Formula; Space group; System; Theory; Electron band mass [m_0]
orthorhombic RbSrVF6; No. 74; -; ML-r2SCAN+U; 25.3
Cs2HfSe3; Cmcm; -; ML-r2SCAN+rVV10; 0.66
BaSc2HfN4; P21; -; ML-DFT-r2SCAN; 0.78
Ga4Se3S; P63mc; carriers: electrons; ML-HSE06 with spin-orbit coupling where it matters, over all directions; 0.40
trigonal K2Hg(CO3)2; No. 162; -; ML-DFT-r2SCAN; 0.69
tetragonal Cu3Be2B3Te8; No. 81; -; ML-r2SCAN+rVV10, without spin-orbit coupling, over all directions; 0.48
monoclinic Li8Fe2O7; No. 14; -; ML-r2SCAN+U; 28
Na2TlCr3SnS8; P-1; -; ML-r2SCAN+rVV10; 1.30
AlBN2; Pm; -; ML-DFT-r2SCAN; 0.53
Ca2La6Cu3IrO16; C2/m; -; ML-DFT-r2SCAN; 5.0
orthorhombic Ba3Co6PdPt2S12; No. 29; -; ML-DFT-r2SCAN; 2.73
triclinic InGa3As3P; No. 2; -; ML-r2SCAN+rVV10; 0.073
monoclinic C7H5NiN4S; No. 14; -; ML-r2SCAN+rVV10; 10.1
hexagonal Ba2La3Ti3O12F; No. 176; -; ML-DFT-r2SCAN; 5.1
Tl2HfSnS4; I-42m; -; ML-HSE06 with spin-orbit coupling where it matters, over all directions; 0.50
monoclinic RbGaF4; No. 15; -; ML-DFT-r2SCAN; 0.56